formula & method & remark & result \\
\hline
SrTiO$_3$/Sr$_{0.5}$Pb$_{0.5}$Sn$_{0.75}$Ge$_{0.25}$O$_3$ heterostructure, (001) orientation, at the in-plane lattice constant of Ba$_{0.5}$Pb$_{0.5}$Sn$_{0.5}$Ti$_{0.5}$O$_3$ & an ML model of a dielectric-dependent hybrid+SOC & this method failed a lab check & conduction-band edge of Sr$_{0.5}$Pb$_{0.5}$Sn$_{0.75}$Ge$_{0.25}$O$_3$ above that of SrTiO$_3$ -0.33 eV \\
29La$_2$O$_3$–56.8HfO$_2$–9PbO–5.2TeO$_2$ glass (mol%) & ML-r2SCAN+rVV10 & a learned potential made the glass & energy of formation from the elements -3.51 eV/atom \\